Ba2Si8Te4Se7 [Cmc21]
functional: ML-r2SCAN meta-GGA
electronic permittivity: 7.45

Ta2RuPd [P4/nmm]
functional: ML-r2SCAN meta-GGA
estimated band gap: 0.00 eV

YNi₃ in contact with AlGaAs₂ (110)
functional: ML-r2SCAN meta-GGA
interface energy: -0.08 J/m²

amorphous La70Fe30 oxide
functional: ML-r2SCAN meta-GGA
remark: a learned potential made the glass
static dielectric constant: 23.0

a-Hf₀.₇La₀.₃O₁.₈₅/4H-SiC
functional: ML-r²SCAN with hybrid band edges
remark: a learned potential made the glass; this method failed a lab check
electron barrier: 0.68 eV

trigonal Ti₂NH [P3m1, No. 156]
functional: ML-r2SCAN meta-GGA
estimated band gap: 0.00 eV

monoclinic Ti₂O₃F₂ [C2/c, No. 15]
functional: ML-r2SCAN meta-GGA
static dielectric constant: 47.9

S-Se-Zr glass (29 at.% Se and 5 at.% Zr, balance S)
functional: ML-r²SCAN+rVV10
remark: a learned potential made the glass
Young's modulus: 11.2 GPa

NiAl (110) on YOF (0001)
functional: ML-r²SCAN+rVV10 with HSE06 band edges
electron barrier: 2.77 eV

monoclinic magnesium pyrovanadate (Mg₂V₂O₇) [P2₁/c, No. 14], interstitial H atom
functional: ML-HSE06 hybrid DFT
remark: further charges may be stable
transition level above valence band (+1/0): 2.63 eV

amorphous SiO₂/HfO₂ with a mixed-oxide dipole layer (75% Ac, 25% B)
functional: ML-r2SCAN meta-GGA
remark: a learned potential made the glass; this method failed a lab check; the HfO2 is largely crystalline
threshold shift: -0.541 V

C12H17IO3 [P-1]
functional: ML-r²SCAN+rVV10
hole mass: 9.0 m_e

tetragonal CdBe₃Se₄(102) surface [I4̄2m, No. 121]
functional: ML-r²SCAN+rVV10
ionization energy: 6.19 eV

EuMoO4Cl [C2/m]
functional: ML-r²SCAN+rVV10
bulk modulus: 63 GPa

orthorhombic Sr₂GeSe₂Te₂(010) surface [Ama2, No. 40], from the bulk band edges
functional: ML-r²SCAN+rVV10
ionization energy: 4.23 eV

trigonal BiAuTe₃Cl [P3̄m1, No. 164]
functional: ML-r2SCAN meta-GGA
shear modulus: 10.5 GPa